Approximate values from a learned model for real and hypothetical materials (not first-principles results).

At the ML-r2SCAN level, orthorhombic LiClO4 (Cmcm, #63) shows an average linear thermal expansivity at T = 300 K of 29.1 ppm/°C.
According to ML-r2SCAN+U, monoclinic NiNa6O4 (Cc, #9) has an average linear thermal expansivity at T = 300 K of 22.6 ppm/°C.
According to ML-r2SCAN, hexagonal Zn2YBaGe2 (P6_3/mmc, #194) has an average linear thermal expansivity at T = 300 K of 13.9 ppm/°C.
According to ML-r2SCAN, hexagonal Pt3BaLi2 (P6/mmm, #191) has an average linear thermal expansivity at T = 300 K of 14.7 ppm/°C.
According to ML-r2SCAN+rVV10, quasi-harmonic to first order, LaMg3Cd3Sb6As (P212121) has a r²SCAN orientation-averaged coefficient of linear thermal expansion at 300 K of 10.6 ppm/°C.
At the ML-r2SCAN, quasi-harmonic to first order level, SrMn2As2 (P-3m1) shows a r²SCAN orientation-averaged coefficient of linear thermal expansion at 300 K of 12.3 ppm/°C.
At the ML-r2SCAN level, SnAl4O7 (C2/c) shows an average linear thermal expansivity at T = 300 K of 2.4 ppm/°C.
According to ML-r2SCAN, quasi-harmonic to first order, hexagonal ZrAl4C4 (P6_3mc, #186) has a r²SCAN orientation-averaged coefficient of linear thermal expansion at 300 K of 5.5 ppm/°C.
According to ML-r2SCAN, quasi-harmonic to first order, Y3Ni4Ga4 (I-43m) has a r²SCAN orientation-averaged coefficient of linear thermal expansion at 300 K of 11.1 ppm/°C.
According to ML-r2SCAN, tetragonal MnZn2O4 (P4_122, #91) has an average linear thermal expansivity at T = 300 K of 7.1 ppm/°C.
At the ML-r2SCAN+rVV10, quasi-harmonic to first order level, CaBe2Ge2-type Ni2PrAs2 shows a r²SCAN orientation-averaged coefficient of linear thermal expansion at 300 K of 13.4 ppm/°C.
At the ML-r2SCAN, quasi-harmonic to first order level, Ta2Ni2RhN (Pmn21) shows a r²SCAN orientation-averaged coefficient of linear thermal expansion at 300 K of 7.2 ppm/°C.
At the ML-r2SCAN level, hexagonal Mo2N (P6_3/mmc, #194) shows an average linear thermal expansivity at T = 300 K of 5.1 ppm/°C.
At the ML-r2SCAN level, HfN (Fm-3m) shows an average linear thermal expansivity at T = 300 K of 6.7 ppm/°C.
At the ML-r2SCAN level, cubic PdLiH3 (Pm-3m, #221) shows an average linear thermal expansivity at T = 300 K of 20.8 ppm/°C.
According to ML-r2SCAN, quasi-harmonic to first order, tetragonal Hg3TiSc2 (I4/mmm, #139) has a r²SCAN orientation-averaged coefficient of linear thermal expansion at 300 K of 14.1 ppm/°C.